| compound | method | remark | work of separation [J m⁻²] |
|---|---|---|---|
| monoclinic NbSe₃(001) on rhombohedral Al₂O₃(01-12), fit 3 | ML-r²SCAN+rVV10 | this method failed a lab check | 0.42 |